Estimated by a model fitted to DFT

According to surrogate r2SCAN+rVV10, monoclinic Ni3Sn4(100)/cubic RbF(100) (remark: this method failed a lab check: work of separation) has a work of separation of 0.69 J m⁻².
At the surrogate r2SCAN+rVV10 level, hcp Lu(10-10)/tetragonal MgF2(110) (remark: this method failed a lab check: work of separation) shows a work of separation of 1.1 J m⁻².